Fe₅₈Na₃₇Zr₅ glass
functional: ML-DFT-r2SCAN
remark: a learned potential made the glass
mass density: 4.32 g cm⁻³

SiNi₅Pd₅Pt (#26), (210)-oriented surface
functional: ML-RPBE
WF: 4.69 eV

YO₁.₂₉N₀.₁₄–monolayer WS₂ interface
functional: ML-r²SCAN with hybrid band edges
remark: a learned potential made the glass; this method failed a lab check
ΔE_c (Y₁O₁.₂₉N₀.₁₄ relative to WS₂): 2.86 eV

BiSrF₅ (#15)
functional: ML-DFT-HSE06
predicted band gap: 6.18 eV

ScVO₂(SeO₃)₂ (#14), hydrogen in an interstitial position
functional: ML-DD-RSH-CAM
remark: further charges may be stable
(+1/0) defect level above the top of the valence band: 1.71 eV

NaAgPbBr₄ (#74)
functional: ML-r²SCAN+rVV10
m_e*: 0.62 m_e

AuGa/Si(110) Schottky junction
functional: ML-DFT-r2SCAN
interfacial energy σ: 0.73 J m⁻²

Hf₂V₃AgO₁₃ (#109)
functional: ML-r²SCAN+U
enthalpy of formation: -2.46 eV/atom

Cd₂HgTe₂Se (#36), antisite selenium on the tellurium sublattice, at the chemical potential limit most favorable to the defect
functional: ML-r²SCAN+rVV10 with HSE06 band edges
remark: further charges may be stable
defect formation energy with E_F halfway between the VBM and CBM: -0.01 eV

Be5Cl2I4 (I41/amd), Li on Be's site
functional: an ML model of the study of a defect (r²SCAN+rVV10, against HSE06's band edges)
remark: further charges may be stable
defect formation energy (DFE) with E_F at the center of the band gap, under defect-favoring growth conditions: 0.42 eV

As solute in W at 700 K
functional: ML-DFT-r2SCAN
Gibbs energy of GB segregation: -1.85 eV

Li4Hg3Zn3Ge2S12 (C2/c), temperature: 300
functional: ML-DFT-r2SCAN
isotopically pure average lattice thermal conductivity at 300 K (r2SCAN, BTE): 1.11 W m-1 K-1

LaY₃Ga₉Pt₂Au₄ (#107)
functional: ML-DFT-r2SCAN
ω_p: 3.94 eV

InAs0.1875P0.8125/In0.1875Ga0.8125P0.25Sb0.75 on In0.046Al0.954Sb(110)
functional: ML-HSE06 with spin–orbit coupling
remark: this method failed a lab check
E_v(InAs₀.₁₈₇₅P₀.₈₁₂₅) - E_v(In₀.₁₈₇₅Ga₀.₈₁₂₅P₀.₂₅Sb₀.₇₅): -0.65 eV

sinoite (disilicon dinitride oxide)
functional: ML-DFT-r2SCAN
mean linear CTE at 300 K: 1.6 10⁻⁶/K

Ag2ZnSiTe4 (I-4), Ni on Zn's site, in the growth that favours it most
functional: ML-r²SCAN+rVV10 with HSE06 band edges
remark: further charges may be stable
defect formation energy with E_F halfway between the VBM and CBM: 0.62 eV